# Machine-learning estimates for possibly hypothetical materials

Task: estimate the ML-r2SCAN with HSE06's shift result for amorphous Zr77Ta13Si10 oxide (remark: a learned potential made the glass; this method failed a lab check).
Answer: predicted Tauc optical gap 5.02 eV

Q: What does ML-r2SCAN with HSE06's shift give for amorphous Si76Y21Al3 oxynitride with 72% N (remark: a learned potential made the glass; this method failed a lab check)?
A: The predicted Tauc optical gap is 4.38 eV.